Learned estimates of DFT results for known or invented materials

amorphous Si–W–Al–O–N (25.6 at.% Si, 7.9 at.% W, 4.1 at.% Al, 24.3 at.% O and 38 at.% N); ML-r2SCAN+rVV10 (remark: a learned potential made the glass); energy of formation ΔE_f: -1.65 eV/atom